Estimated by a model fitted to DFT

surrogate HSE run on 4H-SiC (P63mc), Cl on C's site next to Cl on Si's site finished: E_bind (isolated defects minus complex) for (Cl_C–Cl_Si)^1+ formed from Cl_C^1+ + Cl_Si^0 = 3.71 eV
ML-estimated HSE run on HfO2 (Pca21), W on Hf's site next to a vacancy of Hf (remark: shallow levels aren't counted) finished: (4-/3-) CTL above the VBM = 4.37 eV
ML-predicted HSE run on beta-Ga2O3 (C2/m, No. 12), silicon-for-gallium substitution adjacent to a tantalum-for-gallium substitution (Si_Ga–Ta_Ga) (remark: shallow levels aren't counted) finished: (1+/2+) CTL above the VBM = 3.55 eV
surrogate HSE run on α-Al2O3, silicon-for-aluminum substitution adjacent to a tellurium-for-oxygen substitution (Si_Al–Te_O) (remark: shallow levels aren't counted) finished: (2+/3+) CTL below the CBM = 6.82 eV
estimated HSE run on ZrO2 (P42/nmc), Ag migration by the interstitial mechanism, tetragonal, charge +1 finished: migration barrier = 1.65 eV
estimated r²SCAN run on zircon-type ZrSiO4 (I4_1/amd, No. 141), diffusion of the Cl_O-V_O complex, 1+ charge state finished: migration barrier = 4.15 eV
estimated HSE run on bixbyite In2O3 (Ia-3), Si on O's site next to Ti on In's site finished: E_bind (isolated defects minus complex) for neutral pair from neutral constituents = 1.1 eV
ML-HSE run on diamond cubic Si, substitutional chromium dopant adjacent to a substitutional palladium dopant (Cr_Si–Pd_Si) finished: E_bind (isolated defects minus complex) for neutral pair from neutral constituents = 1.02 eV
ML-predicted HSE run on C (Fd-3m, No. 227), interstitial copper adjacent to interstitial vanadium (remark: shallow levels aren't counted) finished: (0/1+) CTL above the VBM = 3 eV